Estimates, from a fitted model

Columns: ML-estimated bandgap [eV]; ML-estimated Debye temperature [kelvin]; ML-estimated static dielectric constant; ML-estimated enthalpy of formation from the elements [eV/atom]
Ga0.99Al0.01CuSe2: 1.7 264 10 -0.58
CaAg2GeS4: 1.9 215 12 -0.83
tetragonal Sn0.93Zn0.07O2 (P42/mnm, #136): 3.8 541 12 -1.97
Mn6Ti6O22.56S1.44H12: 2.2 494 16 -2.10
Cs0.9Li0.1TaWO6: 3.6 325 37 -2.62
PSe0.4Te1.6: 1.2 138 19 -0.01
Sn0.1In0.9S: 1.6 216 21 -0.65
Ti2Bi2S7: 0.80 231 76 -0.92
monoclinic La4Sr3CrO12 (Pm, #6): 2.6 367 21 -3.26
Cs0.1K0.9LaS2: 3.8 260 11 -2.15
CuGa2O4: 2.7 517 11 -1.85
Ag5As(S2Cl)2: 2.1 164 12 -0.29
H7SSb5: 1.8 158 12 0.10
Cs4PtI6: 2.0 98.1 5.6 -1.30
Pb0.4Ni0.3Sr0.255Ca0.045MoO4: 2.4 323 15 -2.00
InSb0.17As0.83: 0.23 237 16 -0.26